Surrogate-model predictions

According to estimated r²SCAN+rVV10, Cccm SrGa$_2$Te$_4$(010)/Fm-3m K$_2$PdCl$_6$(111) has a work of separation of 0.49 J/m².

At the estimated r²SCAN+rVV10 level, P4$_1$32 Ta$_3$Al$_2$C(110)/F-43m SiGe(110) (remark: this method failed a lab check: work of separation) shows a work of separation of 3.02 J/m².

According to estimated r²SCAN+rVV10, Fd-3m ZnAl$_2$S$_4$(110)/F-43m BeSe(110) has a work of separation of 0.54 J/m².

According to estimated r²SCAN+rVV10, F-43m SiC(110) on Fm-3m Ar(111) has a work of separation of 0.2 J/m².

At the estimated r²SCAN+rVV10 level, Fm-3m Cu(111)/I4/mmm ZrAl$_3$(001) shows a work of separation of 3.25 J/m².

At the estimated r²SCAN+rVV10 level, Pm-3m TmTl(111)/Fm-3m Co$_2$FeAl(111) shows a work of separation of 3.31 J/m².

According to estimated r²SCAN+rVV10, Pm-3n Nb$_3$Au(110)/Cmcm Y$_3$Ge$_4$(001) has a work of separation of 3.07 J/m².

At the estimated r²SCAN+rVV10 level, Au(111) on NaCl(001) (rock salt structure) (remark: this method failed a lab check: a work of adhesion's change between two substrates) shows a work of separation of 0.41 J/m².

According to estimated r²SCAN+rVV10, Pm-3m TiRe(110)/P-62m Pd$_2$Si(10-10) has a work of separation of 4.52 J/m².

At the estimated r²SCAN+rVV10 level, I4/mcm Cr$_5$B$_3$(001)/Im-3m Mo(110) shows a work of separation of 6.22 J/m².

At the estimated r²SCAN+rVV10 level, P4/nmm HfSiS(001)/F-43m BeSe(100) (remark: this method failed a lab check: work of separation) shows a work of separation of 0.96 J/m².

According to estimated r²SCAN+rVV10, Pd(111)/Mo$_5$Si$_3$(101) (remark: this method has passed no lab check, and failed one on pairs that react) has a work of separation of 4.51 J/m².